Estimated by a model fitted to DFT

cubic BN(110)/cubic LuNiSb(110) interface by ML-r2SCAN+rVV10 → work of separation 1.42 J/m²
hexagonal ScB2(10-11)/cubic TmAu(110) interface by ML-r2SCAN+rVV10 → work of separation 2.53 J/m²
trigonal Ag2F(10-10)/orthorhombic BaGeO3(001) interface by ML-r2SCAN+rVV10 (remark: this method failed a lab check: work of separation) → work of separation 1.04 J/m²
hexagonal V2GaC(0001)/orthorhombic Pd2B(010) interface by ML-r2SCAN+rVV10 → work of separation 4.05 J/m²
C2/m Nb6C5(021) on Fd-3m HfW2(111) by ML-r2SCAN+rVV10 → work of separation 4.76 J/m²
cubic Cu(100)/cubic ThSe(100) interface by ML-r2SCAN+rVV10 → work of separation 1.72 J/m²
orthorhombic ZrSi2(001)/hexagonal La(0001) interface by ML-r2SCAN+rVV10 → work of separation 2.63 J/m²
hexagonal Cd(10-11)/cubic NiO(100) interface by ML-r2SCAN+rVV10 (remark: this method failed a lab check: work of separation) → work of separation 0.77 J/m²